Surrogate-model predictions

Task: estimate the surrogate HSE06 hybrid DFT result for the chlorine-sodium pair (Cl_i–Na_i) in 4H-SiC.
Answer: association energy for Cl_i[+] + Na_i[+] → (Cl_i–Na_i)[2+] (positive = bound) 0 eV

Q: What does estimated HSE06 hybrid DFT give for the bromine-magnesium pair (Br_O–Mg_Cu) in cuprite (Cu2O)?
A: The association energy for Br_O[−] + Mg_Cu[+] → (Br_O–Mg_Cu)[0] (positive = bound) is 0.99 eV.

Q: What does estimated r2SCAN meta-GGA give for migration of the Mn_Zr–V_Zr pair in monoclinic ZrO2 (q = -3)?
A: The migration barrier is 2.76 eV.

Task: estimate the estimated HSE06 hybrid DFT result for the tellurium-lithium pair (Te_Ge–Li_i) in Ge (remark: shallow levels aren't counted).
Answer: ε(+/3+) − E_v 0.44 eV